According to ML-HSE06+SOC, an AlAs/In0.6875Ga0.3125As0.6875P0.3125 heterostructure on In0.25Ga0.75As(001) (remark: this method failed a lab check) has a ΔEc (second layer relative to the first layer) of -0.5 eV.
At the ML-r2SCAN+rVV10 level, Rh4GeBi in Pmn2_1, orthorhombic shows a bulk modulus of 187 GPa.
At the ML-r²SCAN level, melt-quenched amorphous Y0.95O0.05 (density 2.376 g/cm³) (remark: a learned potential made the glass) shows a DC dielectric constant of 16.
At the ML-r²SCAN level, tristrontium silicate (Sr3SiO5) in P6_3mc, hexagonal shows a bulk modulus of 88 GPa.
According to ML-r2SCAN with HSE06 band edges, a nitrogen antisite on the silicon site in Ca2SiGeN4 in P6_322, hexagonal (remark: further charges may be stable) has a (+/0) defect level above the top of the valence band of 1.6 eV.
According to ML-r²SCAN, the (10-1) surface of La2ScAl in P21/m has a meta-GGA (r2SCAN) adsorption energy for *O of -3.3 eV.
According to ML-r²SCAN, the Al-Ga compound Al2Ga5 in R-3m, rhombohedral has a predicted band gap Eg of 0.0 eV.
According to ML-r²SCAN, the La-Ag-Ga compound La4Ag3Ga in P4/mmm, tetragonal has a predicted band gap Eg of 0.0 eV.
According to ML-HSE, a substitutional cobalt impurity at the scandium site in copper scandium oxide (CuScO2) in P6_3/mmc, hexagonal (remark: further charges may be stable) has a (0/-) defect level above the top of the valence band of 0.7 eV.
At the ML-r2SCAN+rVV10 level, the (100) facet of Y8Ga3SbPt2Au6 in Cmce, orthorhombic shows an E_vac − EF of 4.0 eV.
According to ML-r2SCAN+rVV10, the (0001) facet of Sr-Ba-Bi compound Sr2BaBi2 in P-3m1, trigonal (from the bulk band edges) has an ionization potential (IP) of 2.8 eV.
According to ML-r²SCAN, the chromium–sodium anti-site defect pair in sodium indium chromium sulfide (Na3InCr2S6) in C2/m, monoclinic (charge: 0) has a formation energy of a close antisite pair of 1.7 eV.